According to ML-RPBE, a (100)-oriented surface of cubic Zr3NbN4 (Pm-3m) has a Cl adsorption energy (RPBE) of -2.12 eV.